Machine-learning estimates, not calculations

Calculations on R-3m B13C2(01-12) on P63/mmc Hf(10-10) with ML-estimated r2SCAN+rVV10 yield a work per unit area to separate the interface into two free surfaces of 5.68 J/m2.

With ML-estimated r2SCAN+rVV10, we obtain for cubic Nb3Pt(100)/monoclinic Ta2Te3(20-1) a work per unit area to separate the interface into two free surfaces of 1.72 J/m2.

With ML-estimated r2SCAN+rVV10, we obtain for P63/mmc Ru(10-10) on Pm-3n Nb3Sn(100) a work per unit area to separate the interface into two free surfaces of 4.92 J/m2.

With ML-estimated r2SCAN+rVV10, we obtain for P42/mnm MgF2(101) on P21/m HfSe3(001) a work per unit area to separate the interface into two free surfaces of 0.26 J/m2.

With ML-estimated r2SCAN+rVV10, we obtain for P63/mcm Sc5Ge3(10-11) on R-3m TlBiTe2(0001) (remark: this method failed a lab check: work of separation) a work per unit area to separate the interface into two free surfaces of 1.18 J/m2.

Calculations on MAX-phase Zr2InN(0001)/AlB2-type ThNi2(10-10) with ML-estimated r2SCAN+rVV10 yield a work per unit area to separate the interface into two free surfaces of 4.58 J/m2.

Calculations on cubic Pd16S7(110)/orthorhombic Ag3Sn(001) with ML-estimated r2SCAN+rVV10 yield a work per unit area to separate the interface into two free surfaces of 2.27 J/m2.

Calculations on scheelite-type HfGeO4(001)/trigonal Li2ZrF6(10-10) with ML-estimated r2SCAN+rVV10 yield a work per unit area to separate the interface into two free surfaces of 1.2 J/m2.

Calculations on cubic Ir(111)/tetragonal YSi2(001) with ML-estimated r2SCAN+rVV10 yield a work per unit area to separate the interface into two free surfaces of 4.48 J/m2.

Calculations on P-43m Cu3TaSe4(110) on Fm-3m ScN(100) with ML-estimated r2SCAN+rVV10 yield a work per unit area to separate the interface into two free surfaces of 0.69 J/m2.

Calculations on orthorhombic Na3AgO2(001)/PbFCl-type CaHBr(001) with ML-estimated r2SCAN+rVV10 yield a work per unit area to separate the interface into two free surfaces of 0.25 J/m2.

With ML-estimated r2SCAN+rVV10, we obtain for Rh(111) on SnO2(110) (rutile structure) (remark: this method failed a lab check: a work of adhesion's change between two substrates) a reversible work per unit area to separate the interface into two free surfaces of 1.84 J/m2.

Calculations on hexagonal Ru(10-11)/fcc Co(100) with ML-estimated r2SCAN+rVV10 yield a work per unit area to separate the interface into two free surfaces of 4.83 J/m2.

With ML-estimated r2SCAN+rVV10, we obtain for SiO2(001) [P4_32_12]/tetragonal RbAlF4(001) a work per unit area to separate the interface into two free surfaces of 0.41 J/m2.

Calculations on B2 VTc(111)/rhombohedral Ca2PI(0001) with ML-estimated r2SCAN+rVV10 (remark: this method failed a lab check: work of separation) yield a work per unit area to separate the interface into two free surfaces of 0.8 J/m2.

Calculations on orthorhombic FeB(210)/rock-salt LiF(100) with ML-estimated r2SCAN+rVV10 (remark: this method failed a lab check: work of separation) yield a work per unit area to separate the interface into two free surfaces of 0.45 J/m2.

With ML-estimated r2SCAN+rVV10, we obtain for α-MoB(001)/B2 YAg(100) a work per unit area to separate the interface into two free surfaces of 3.59 J/m2.

With ML-estimated r2SCAN+rVV10, we obtain for bcc Cr(110)/cubic LaS(100) a work per unit area to separate the interface into two free surfaces of 1.81 J/m2.

With ML-estimated r2SCAN+rVV10, we obtain for La(111) bonded to B-terminated MoB2(0001) (remark: this method has passed no lab check, and failed one on pairs that react) a reversible work per unit area to separate the interface into two free surfaces of 3.9 J/m2.

Calculations on cubic LaSb(100)/rhombohedral CdCN2(01-12) with ML-estimated r2SCAN+rVV10 (remark: this method failed a lab check: work of separation) yield a work per unit area to separate the interface into two free surfaces of 0.77 J/m2.

With ML-estimated r2SCAN+rVV10, we obtain for bcc Na(100)/trirutile MgTa2O6(100) (remark: this method failed a lab check: work of separation) a work per unit area to separate the interface into two free surfaces of 0.8 J/m2.

With ML-estimated r2SCAN+rVV10, we obtain for hexagonal YGa2(11-20)/cubic LaPb3(111) a work per unit area to separate the interface into two free surfaces of 1.59 J/m2.

With ML-estimated r2SCAN+rVV10, we obtain for rock-salt ThSe(100)/spinel ZnCr2O4(100) (remark: this method failed a lab check: work of separation) a work per unit area to separate the interface into two free surfaces of 3.29 J/m2.

With ML-estimated r2SCAN+rVV10, we obtain for fluorite-type NiSi2(111)/bcc Mo(100) a work per unit area to separate the interface into two free surfaces of 4.63 J/m2.

Calculations on anti-ThCr2Si2-type La2BiO2(101)/fluorite CaF2(110) with ML-estimated r2SCAN+rVV10 (remark: this method failed a lab check: work of separation) yield a work per unit area to separate the interface into two free surfaces of 0.97 J/m2.

With ML-estimated r2SCAN+rVV10, we obtain for hexagonal Ru(0001)/orthorhombic BaPd(010) a work per unit area to separate the interface into two free surfaces of 1.85 J/m2.

With ML-estimated r2SCAN+rVV10, we obtain for cubic RuAl(100)/body-centered tetragonal In(101) a work per unit area to separate the interface into two free surfaces of 3.93 J/m2.

With ML-estimated r2SCAN+rVV10, we obtain for Fd-3m MgCu2(100) on F-43m BAs(100) (remark: this method failed a lab check: work of separation) a work per unit area to separate the interface into two free surfaces of 2.08 J/m2.

With ML-estimated r2SCAN+rVV10, we obtain for orthorhombic Pd3S(111)/cubic GaN(110) (remark: this method failed a lab check: work of separation) a work per unit area to separate the interface into two free surfaces of 2.03 J/m2.

Calculations on Im-3m Li(110) on Pnma Fe3C(110) with ML-estimated r2SCAN+rVV10 yield a work per unit area to separate the interface into two free surfaces of 2.03 J/m2.

With ML-estimated r2SCAN+rVV10, we obtain for Im-3m Na(100) on C2/m CoGe(110) a work per unit area to separate the interface into two free surfaces of 1.52 J/m2.

With ML-estimated r2SCAN+rVV10, we obtain for half-Heusler LiZnP(110)/orthorhombic CrSBr(001) a work per unit area to separate the interface into two free surfaces of 0.24 J/m2.